Q: What does ML-r²SCAN give for Se solute in hcp Co at 400 K?
A: The free energy of segregation to grain boundaries is -0.77 eV.

Task: estimate the ML model of a dielectric-dependent hybrid + SOC result for BaZr$_{0.5}$Sn$_{0.5}$O$_3$/PbTiO$_3$, pseudomorphic on SrSnO$_3$(001) (remark: this method failed a lab check).
Answer: electron barrier from the first layer into the second -2.77 eV

Q: What does ML-r2SCAN+D3 give for amorphous Si$_{12}$Ge$_{25}$Se$_{63}$ (remark: a learned potential made the glass)?
A: The formation energy is -0.25 eV/atom.

Task: estimate the ML-r2SCAN+rVV10 result for Ca$_2$PbI$_6$ (R$\bar{3}$m).
Answer: bulk modulus 14.1 GPa

Task: estimate the ML-r2SCAN+rVV10 with HSE06 band edges result for Pca21 HfO2(100) on C2/c BiVO4(010).
Answer: valence offset (film less substrate) -0.73 eV

Task: estimate the ML-r²SCAN result for amorphous 44TiO$_2$–19Al$_2$O$_3$–36.9GeO$_2$ (mol%) (remark: a learned potential made the glass).
Answer: static dielectric constant 12.5

Task: estimate the ML-HSE06 result for Pb3TiO5 (P21).
Answer: electronic permittivity 4.84

Task: estimate the ML-r2SCAN with HSE06 band edges result for S on Ga's site in CaGa2S4 (Cccm) (in the growth that favours it most) (remark: further charges may be stable).
Answer: formation energy with Fermi level in mid gap 1.97 eV